Estimates from a network trained on simulations for possibly hypothetical materials (not first-principles results):

[ML-HSE06 with spin–orbit coupling] Zn0.1875Cd0.8125Se/In0.25Ga0.75As on a (001) Si0.75Ge0.25 substrate (remark: this method failed a lab check): CBM of In0.25Ga0.75As relative to Zn0.1875Cd0.8125Se = 0.3 eV